Within ML-r²SCAN+rVV10, Ti2CCl2/1L α-In2Se3 (tetrahedral In down) is found to have a unrelaxed work of separation of 0.2 J/m².

monolayer GeS on Sn(101) was studied in ML-r²SCAN+rVV10, where its unrelaxed work of separation equals 0.5 J/m².

Within ML-r²SCAN+rVV10, monolayer PdS2 on Fe(100) is found to have a unrelaxed work of separation of 4.2 J/m².

Ru(10-10)/1L SnS2 was studied in ML-r²SCAN+rVV10, where its unrelaxed work of separation equals 7.2 J/m².

Within ML-r²SCAN+rVV10, NbN(100)/1L MoSSe (Se side down) is found to have a unrelaxed work of separation of 0.9 J/m².

Within ML-r²SCAN+rVV10, NiTe2/1L WSi2N4 is found to have a unrelaxed work of separation of 0.3 J/m².

Ni(111)/1L GaSe was studied in ML-r²SCAN+rVV10, where its unrelaxed work of separation equals 0.9 J/m².

As(0001)/1L PtTe2 was studied in ML-r²SCAN+rVV10, where its unrelaxed work of separation equals 0.3 J/m².

monolayer HfSe2 on Pt(100) was studied in ML-r²SCAN+rVV10, where its unrelaxed work of separation equals 1.5 J/m².

Within ML-r²SCAN+rVV10, Td-WTe2/1L MoSe2 is found to have a unrelaxed work of separation of 0.3 J/m².

VS2/1L BiOBr was studied in ML-r²SCAN+rVV10, where its unrelaxed work of separation equals 0.2 J/m².

NiTe2/1L SnS2 was studied in ML-r²SCAN+rVV10, where its unrelaxed work of separation equals 0.3 J/m².

Os(0001)/1L PdSe2 was studied in ML-r²SCAN+rVV10, where its unrelaxed work of separation equals 3.6 J/m².

monolayer arsenene on Au(111) was studied in ML-r²SCAN+rVV10, where its unrelaxed work of separation equals 0.8 J/m².

monolayer WSi2N4 on TaC(100) was studied in ML-r²SCAN+rVV10, where its unrelaxed work of separation equals 0.4 J/m².

Within ML-r²SCAN+rVV10, Cu3Au(111)/1L PbI2 is found to have a unrelaxed work of separation of 0.4 J/m².

ZrSiS/1L Bi2Te3 was studied in ML-r²SCAN+rVV10, where its unrelaxed work of separation equals 0.3 J/m².

Within ML-r²SCAN+rVV10, Rh(111)/1L MoTe2 is found to have a unrelaxed work of separation of 1.7 J/m².

monolayer MoS2 on IrO2(110) was studied in ML-r²SCAN+rVV10, where its unrelaxed work of separation equals 0.5 J/m².

Within ML-r²SCAN+rVV10, In(101)/1L BiOBr is found to have a unrelaxed work of separation of 0.3 J/m².

monolayer Bi2Se3 on Pd(111) was studied in ML-r²SCAN+rVV10, where its unrelaxed work of separation equals 1.6 J/m².

Within ML-r²SCAN+rVV10, Au(100)/1L WSSe (S side down) is found to have a unrelaxed work of separation of 0.7 J/m².

TaN(100)/1L HfSe2 was studied in ML-r²SCAN+rVV10, where its unrelaxed work of separation equals 1.5 J/m².

Within ML-r²SCAN+rVV10, VN(100)/1L PtS2 is found to have a unrelaxed work of separation of 0.9 J/m².